Estimates from a network trained on simulations for real and hypothetical materials.

Calculations on La₆CoNiZr₂ (#139) with ML-r²SCAN yield a daylight through a 10 nm film of 20.9 %.
Calculations on YTcGaGe2 (I-4m2) with ML-r²SCAN yield a daylight through a 10 nm film of 23.8 %.
With ML-r²SCAN, we obtain for Sc4Pd5Ag (P4/mmm) a daylight through a 10 nm film of 48.8 %.
With ML-r²SCAN, we obtain for TmZr₂Pb (#63) a daylight through a 10 nm film of 24.0 %.
With ML-r²SCAN, we obtain for Na₃Sr₃CaMg (#143) a daylight through a 10 nm film of 69.9 %.
With ML-r²SCAN, we obtain for La2NiPdB (P4/mmm) a daylight through a 10 nm film of 26.9 %.
Calculations on La₅Pt₃Pd₂Al₁₅ (#107) with ML-r²SCAN yield a daylight through a 10 nm film of 25.1 %.
With ML-r²SCAN, we obtain for Sr₃AlIn₃Sn₂ (#189) a daylight through a 10 nm film of 18.8 %.
Calculations on Sr₂GaIn (#11) with ML-r²SCAN yield a daylight through a 10 nm film of 36.6 %.
With ML-r²SCAN, we obtain for Mg₆Rh₂Sc (#164) a daylight through a 10 nm film of 26.7 %.
Calculations on Zn₄CuNiRh₁₀ (#166) with ML-r²SCAN yield a daylight through a 10 nm film of 17.9 %.
Calculations on Zr₂Cd₂Ni₃Os₂Rh₂ (#47) with ML-r²SCAN yield a daylight through a 10 nm film of 15.5 %.
With ML-r²SCAN, we obtain for ZrNb₄Si₃TcRh (#63) a daylight through a 10 nm film of 18.5 %.
Calculations on Ca6Sc2Co6Ge3 (C2/m) with ML-r²SCAN yield a daylight through a 10 nm film of 29.4 %.
With ML-r²SCAN, we obtain for La5PtZn6 (Cmmm) a daylight through a 10 nm film of 22.8 %.
With ML-r²SCAN, we obtain for BaSrAlZn₃Si₄ (#123) a daylight through a 10 nm film of 21.2 %.